Surrogate-model predictions

We ran ML-HSE06 on a complex of a Mg_Al substitution and Ti on the Al site in θ-Al2O3 and found that its binding energy (attraction positive) for Mg_Al(-1) + Ti_Al(0) → Mg_Al–Ti_Al(-1) is 0.1 eV.
When one Hf atom in place of a host Ge atom paired with the Si-on-Ge substitution at nearest-neighbour distance in germanium is calculated with estimated HSE06, the binding energy of the 0 complex is 0.02 eV.
When the La_Si substitutional defect paired with Ga occupying one Si site at nearest-neighbour distance in 4H-SiC is calculated with ML-HSE06, the complex binding energy, Ga_Si(-1) + La_Si(0) → Ga_Si–La_Si(-1) is 0.22 eV.
We ran ML-predicted HSE06 on Cd at a Ga site beside Ba substituting for Ga in wurtzite GaN in P63mc and found that its pair binding energy (Ba_Ga(0) + Cd_Ga(-1) → Ba_Ga–Cd_Ga(-1)) is 0.3 eV.
When the nearest-neighbour pair of Sb on the C sublattice and interstitial Co in diamond is calculated with ML-estimated HSE06, the neutral binding energy is 2.48 eV.
We ran ML-predicted HSE06 on the Br_N-Li_Al complex in wurtzite AlN and found that its binding energy of the 0 complex is 3.22 eV.
When K in place of one Zn atom paired with a Sn_Zn substitution in wurtzite ZnO is calculated with ML-predicted HSE06, the binding energy of the neutral pair is 3.31 eV.
When a vacancy on the Hf sublattice as a nearest neighbour of the N_O substitutional defect in monoclinic HfO2 is calculated with ML-predicted HSE06, the complex binding energy, N_O(+1) + v_Hf(0) → N_O–v_Hf(+1) is 5.13 eV.
When Cl on S's site next to Mn on W's site in bulk 2H-WS2 is calculated with ML-predicted HSE06, the fixed-charge binding energy (q = +1) is 0.28 eV.
When a complex of a single Br atom replacing O and one F atom in place of a host O atom at nearest-neighbour separation in rutile SnO2 is calculated with surrogate HSE06, the binding energy of the pair in charge state +2 is -0.16 eV.
We ran ML-predicted HSE06 on a nearest-neighbor pair of a vacancy on the Si site and a Pd atom occupying a Si site in diamond cubic Si in Fd-3m and found that its pair binding energy (Pd_Si(0) + v_Si(-1) → Pd_Si–v_Si(-1)) is 3.07 eV.
When Ba at a B site next to W in place of one B atom in h-BN in P63/mmc is calculated with ML-estimated HSE06, the binding energy (positive if they attract) (between neutral defects) is 3.09 eV.
We ran ML-estimated HSE06 on interstitial Co paired with a N_i interstitial in zinc-blende InP and found that its binding energy when E_F lies at mid-gap is 0.77 eV.
We ran ML-predicted HSE06 on a B atom occupying a Si site next to C substituting for N in β-Si3N4 and found that its complex binding energy for total charge -1 is 0.25 eV.
When phosphorus at an indium site paired with substitutional zirconium on the indium sublattice in InGaZnO4 in P2/m (an ordered alloy) is calculated with ML-estimated HSE06, the binding energy (positive if they attract) (P_In(+2) + Zr_In(+1) → P_In–Zr_In(+3)) is -0.19 eV.
When the Na_Zr-V_O complex in monoclinic ZrO2 in P21/c is calculated with ML-predicted HSE06, the binding energy of the pair in charge state -3 is 0.22 eV.
When the Na_Ge-V_Ge complex in SiGe, ordered as zinc blende (the real alloy is random) is calculated with ML-estimated HSE06, the binding energy of the pair in charge state +1 is 1.86 eV.
We ran estimated HSE06 on the 1NN complex of the C_i defect with Ge at a site normally held by Sc in cubic Sc2O3 in Ia-3 and found that its E_B (neutral) is 2.22 eV.
When a complex of boron in place of one gallium atom and sodium substituting for gallium in zinc-blende GaAs is calculated with estimated HSE06, the binding energy (positive if they attract) (B_Ga(0) + Na_Ga(0) → B_Ga–Na_Ga(0)) is 0.36 eV.
We ran ML-predicted HSE06 on the nearest-neighbour configuration of a single Ca atom replacing In and one C atom in an interstitial position in bixbyite In2O3 in Ia-3 and found that its complex binding energy for total charge +3 is 2.59 eV.
When the Sn_Si-Sn_Si pair in α-quartz SiO2 is calculated with ML-estimated HSE06, the complex binding energy for total charge +1 is -0.09 eV.
We ran ML-HSE06 on the Na_Zr-Ti_Zr complex in Hf0.5Zr0.5O2 in hafnia's polar orthorhombic form, with Hf and Zr in alternate (001) planes and found that its binding energy for E_F pinned at the host's own trapped hole's level is 0.21 eV.
We ran surrogate HSE06 on a V_Mo vacancy next to a Cu interstitial in 2H-MoS2 in P63/mmc and found that its charge-conserving binding energy for v_Mo(-2) + Cu_i(0) → v_Mo–Cu_i(-2) is 2.06 eV.
When Te on the O sublattice paired with C occupying one O site at nearest-neighbour distance in β-Ga2O3 is calculated with estimated HSE06, the binding energy (positive if they attract) (Fermi level at mid-gap) is 0.45 eV.